Machine-learning estimates, not calculations

ML-estimated HSE06 gives F on O's site next to W on Zr's site in monoclinic ZrO2 (remark: shallow levels aren't counted) an energy of the +2/+1 transition above the valence band top of 3.28 eV. ML-HSE06 gives the Be_Al substitutional defect adjacent to Zn at a site normally held by Al in α-Al2O3 (R-3c) a binding energy (positive if they attract) (Be_Al(-1) + Zn_Al(-1) → Be_Al–Zn_Al(-2)) of -0.41 eV.